Estimated by a model fitted to DFT

formula	space group	case	method	remark	result
α-Al2O3	-	K on Al's site next to interstitial C	ML-estimated HSE06	shallow levels aren't counted	transition level above valence band (+3/+2) 0.84 eV
molybdenite (MoS2)	P63/mmc	Cu interstitial paired with a Mo atom at an interstitial site	estimated HSE06	shallow levels aren't counted	+3/+1 ionization level above the VBM 0.2 eV
c-Si	-	vanadium in an interstitial position paired with Mn in an interstitial position	ML-predicted hybrid DFT (HSE06)	shallow levels aren't counted	transition level above valence band (+1/0) 0.79 eV
romarchite (SnO)	-	Sc on Sn's site next to Ta on Sn's site	ML-HSE06	shallow levels aren't counted	energy of the +2/0 transition above the valence band top 0.05 eV